1. rubidium fluosilicate (Rb2SiF6) (space group I4/m): ML-hybrid DFT (HSE06) predicted band gap 9.62 eV
2. Ho4Np4Bi2O17 (space group Cc): ML-hybrid DFT (HSE06) (remark: 4f levels left out) predicted band gap 2.70 eV
3. Ag2YTe3 (space group C2/m): ML-HSE06 with spin-orbit coupling predicted band gap 0.00 eV
4. CsBi6Te3HO7 (space group Cc): ML-hybrid DFT (HSE06) predicted band gap 1.32 eV
5. CaMgAlPN4 (space group P31): ML-hybrid DFT (HSE06) predicted band gap 4.61 eV
6. ordered BaHf0.25Ti0.75O3 (space group P4/mnc): ML-hybrid DFT (HSE06) predicted band gap 3.34 eV
7. CaPdP2O7 (space group P1): ML-hybrid DFT (HSE06) predicted band gap 2.75 eV
8. La3AgSnSe7 (space group P6_3): ML-hybrid DFT (HSE06) predicted band gap 2.29 eV
9. VPdTe5 (space group Cmcm): ML-hybrid DFT (HSE06) predicted band gap 0.00 eV
10. La3NiPd3 (space group Imm2): ML-hybrid DFT (HSE06) predicted band gap 0.00 eV
11. CrHPCl3·2H2O (space group P2_1/c): ML-hybrid DFT (HSE06) predicted band gap 3.96 eV
12. CaGa2SnO6 (space group R3): ML-hybrid DFT (HSE06) predicted band gap 4.24 eV
13. Ca2BiBr (space group Cmcm): ML-hybrid DFT (HSE06) predicted band gap 1.21 eV
14. Ba2CrSe4 (space group Pnma): ML-hybrid DFT (HSE06) predicted band gap 0.99 eV
15. K2CdTiTe4 (space group I-4): ML-DD-RSH-CAM with spin-orbit coupling predicted band gap 2.17 eV
16. CsGeF4 (space group P4/nmm): ML-hybrid DFT (HSE06) predicted band gap 5.51 eV